Neural-network predictions for real and hypothetical materials

When a dilute Sc solute in Bi (space group C2/m) is calculated with ML-r²SCAN+rVV10, the heat of solution from its element is -0.58 eV. When barium dissolved at low concentration in zirconium (space group P63/mmc) is calculated with ML-r²SCAN, the heat of solution from its element is 2.42 eV.